Predictions of a model fitted to DFT for known or invented materials:

ML-r2SCAN+rVV10 run on Sc₅₂Ge₃₇Te₁₁ glass (remark: a learned potential made the glass) finished: formation energy per atom = -0.70 eV atom⁻¹
ML-HSE06 run on orthorhombic AgNdS₃Sr (Pnma), (001) slab, from the bulk band edges (remark: 4f levels left out) finished: valence band maximum below the vacuum level = 4.12 eV
an ML model of a learned potential run on Ge₂₂Te₃₈Se₄₀ glass finished: specific mass = 4.67 g/cm3
ML-r2SCAN with hybrid band edges run on amorphous SiGeO3 on 4H-SiC (remark: a learned potential made the glass; this method failed a lab check) finished: conduction band offset E_c(SiGeO₃) − E_c(4H-SiC) = 1.53 eV
ML-r²SCAN run on rhombohedral B₆Co₂La₅ (R3̄m), (011̄2) slab finished: E_vac − E_F = 2.66 eV
ML-HSE06 run on cubic ordered In₀.₇₅Ga₀.₂₅As (P4̄3m), sulfur-on-arsenic substitution (S_As) (remark: further charges may be stable) finished: transition level ε(1+/0) measured from the VBM = 0.57 eV
ML-HSE06 with spin–orbit coupling run on In0.25Ga0.75P/In0.4375Ga0.5625P on Ge(110) (remark: this method failed a lab check) finished: valence band offset E_v(In₀.₂₅Ga₀.₇₅P) − E_v(In₀.₄₃₇₅Ga₀.₅₆₂₅P) = 0.05 eV
ML-r2SCAN with HSE06's shift run on 74TeO₂–18SiO₂–8GeO₂ glass (mol%) (remark: a learned potential made the glass; this method failed a lab check) finished: predicted Tauc-plot optical bandgap = 3.70 eV
ML-r²SCAN run on orthorhombic Fe₃Hf₂ (Fdd2) finished: bulk modulus B = 140 GPa
ML-r2SCAN+rVV10 run on amorphous W35Nb33Zn24Mo8 oxide (remark: a learned potential made the glass) finished: gravimetric density = 5.06 g/cm3
an ML model of a dielectric-dependent hybrid with spin–orbit coupling run on β-(Al₀.₆₂₅Ga₀.₃₇₅)₂O₃–β-(Al₀.₇₅Ga₀.₂₅)₂O₃ heterointerface on β-Al₀.₅Ga₁.₅O₃(010) (remark: this method failed a lab check) finished: valence band offset E_v(β-Al₁.₂₅Ga₀.₇₅O₃) − E_v(β-Al₁.₅Ga₀.₅O₃) = 0.07 eV
ML-r²SCAN run on body-centered cubic Mo, isolated Ga solute atom finished: solution energy relative to the elemental solute = -0.22 eV
ML-r²SCAN run on cubic AsPtSc (F4̄3m), arsenic–scandium anti-site defect pair, charge: 0 finished: formation energy of a pair of neighbouring anti-site defects = 4.93 eV
ML-r²SCAN run on hexagonal C₂FeNb₂Zr (P6₃/mmc) finished: intrinsic resistivity at 300 K = 53 μΩ-cm
ML-r²SCAN run on tetragonal Al₂Li₅Pr (I4/mmm), (110) slab finished: surface energy = 0.73 J m⁻²
ML-r²SCAN run on orthorhombic CN₃Sc₂ (Cmce), neutral nitrogen vacancy defect (Vac_N), nitrogen-rich environment finished: E_f = 2.34 eV